Estimated by a model fitted to DFT

Crystal, Space group, System, Theory, Remark, Result
alpha-quartz SiO2, P3221, Ba–vacancy defect pair (Ba_Si–V_Si), ML-estimated HSE06, shallow levels aren't counted, (2+/+) thermodynamic transition level above the valence band edge 0.58 eV
wurtzite GaN, P63mc, B–Si defect pair (B_Ga–Si_N), ML-HSE06, shallow levels aren't counted, (4+/3+) thermodynamic transition level above the valence band edge 0.24 eV
monoclinic HfO2, P21/c, N–vacancy defect pair (N_O–V_O), ML-predicted HSE06, shallow levels aren't counted, (7+/6+) thermodynamic transition level above the valence band edge 0.21 eV
α-Al2O3, R-3c, N on O's site next to interstitial Li, surrogate HSE06, shallow levels aren't counted, (4+/2+) thermodynamic transition level above the valence band edge 0.67 eV
4H-SiC, P63mc, C on Si's site next to F on Si's site, ML-estimated HSE06, shallow levels aren't counted, (0/−) thermodynamic transition level above the valence band edge 2.3 eV
monoclinic ZrO2, P21/c, Ag on Zr's site next to interstitial Na, ML-predicted HSE06, shallow levels aren't counted, (−/2−) thermodynamic transition level above the valence band edge 1.64 eV